Machine-learning estimates, not calculations

formula, case, functional, remark, result
polar orthorhombic HfO2, nearest-neighbor pair of a Be interstitial and a V_O vacancy, ML-estimated HSE06, shallow levels aren't counted, ε(+4/+2) − E_V 2.95 eV
zinc-blende GaAs, Mo substituting for Ga and a single Li interstitial side by side, estimated HSE06, shallow levels aren't counted, +1/0 charge-state transition energy above the VBM 0.78 eV